## Bi2W2O9 (Pbcn), Sn on Bi's site, in the growth that favours it most
ML-r²SCAN with HSE06 band edges results
remark: further charges may be stable
ΔHf (EF = E_VBM + Eg/2): 0.97 eV

## Ca2C3 (#205), vacant carbon site (VC), under the most favorable growth conditions for the defect
ML-r²SCAN with HSE06 band edges results
remark: further charges may be stable
ΔHf (EF = E_VBM + Eg/2): 0.92 eV

## TlKS2 (#166), thallium-on-sulfur antisite (TlS), under the most favorable growth conditions for the defect
ML-r²SCAN+rVV10 with HSE06 band edges results
remark: further charges may be stable
ΔHf (EF = E_VBM + Eg/2): 1.42 eV

## LiBO2 (#57), nitrogen substitutional on oxygen (NO), under the most favorable growth conditions for the defect
ML-r²SCAN with HSE06 band edges results
remark: further charges may be stable
ΔHf (EF = E_VBM + Eg/2): 2.03 eV

## Be4PoTe3 (Pmn21), interstitial H
an ML model of the study of a defect (r²SCAN+rVV10, against HSE06's band edges) results
remark: further charges may be stable
formation energy of the defect with the Fermi level at mid-gap, under growth conditions that favour it: 1.31 eV

## BeZn2CdTe4 (#121), sodium interstitial (Na_i)
an ML model of the study of a defect (r²SCAN+rVV10, against HSE06's band edges) results
remark: further charges may be stable
formation energy of the defect with the Fermi level at mid-gap, under growth conditions that favour it: 1.50 eV

## ZnS (#186), tungsten interstitial (W_i)
an ML model of the study of a defect (r²SCAN, against HSE06's band edges) results
remark: further charges may be stable
formation energy of the defect with the Fermi level at mid-gap, under growth conditions that favour it: 4.93 eV

## CrScTeO6 (#60), oxygen interstitial (O_i), under the most favorable growth conditions for the defect
ML-r²SCAN with HSE06 band edges results
remark: further charges may be stable
ΔHf (EF = E_VBM + Eg/2): 3.35 eV

## Ca2SiO4 (I4/mmm), interstitial Li
an ML model of the study of a defect (r²SCAN, against HSE06's band edges) results
remark: further charges may be stable
formation energy of the defect with the Fermi level at mid-gap, under growth conditions that favour it: 1.91 eV

## Nb2TaNaO5F6 (#15), titanium substitutional on niobium (TiNb), under the most favorable growth conditions for the defect
ML-r²SCAN with HSE06 band edges results
remark: further charges may be stable
ΔHf (EF = E_VBM + Eg/2): 0.54 eV

## Cd2S (#96), sulfur interstitial (S_i), under the most favorable growth conditions for the defect
ML-r²SCAN with HSE06 band edges results
remark: further charges may be stable
ΔHf (EF = E_VBM + Eg/2): 1.17 eV

## MgGa2O4 (P4122), N on O's site, in the growth that favours it most
ML-r²SCAN with HSE06 band edges results
remark: further charges may be stable
ΔHf (EF = E_VBM + Eg/2): 2.50 eV

## AgS (#58), palladium substitutional on silver (PdAg)
an ML model of the study of a defect (r²SCAN, against HSE06's band edges, with one trapped carrier's self-interaction removed) results
remark: further charges may be stable
formation energy of the defect with the Fermi level at mid-gap, under growth conditions that favour it: 0.84 eV

## SnCuEr3S7 (#173), hydrogen interstitial (H_i), under the most favorable growth conditions for the defect
ML-r²SCAN with HSE06 band edges results
remark: further charges may be stable
ΔHf (EF = E_VBM + Eg/2): 1.53 eV

## Al2MgSiN4 (#121), nickel substitutional on magnesium (NiMg), under the most favorable growth conditions for the defect
ML-r²SCAN with HSE06 band edges results
remark: further charges may be stable
ΔHf (EF = E_VBM + Eg/2): 1.33 eV

## Sn2O5S (#114), zinc interstitial (Zn_i), under the most favorable growth conditions for the defect
ML-r²SCAN with HSE06 band edges results
remark: further charges may be stable
ΔHf (EF = E_VBM + Eg/2): 3.07 eV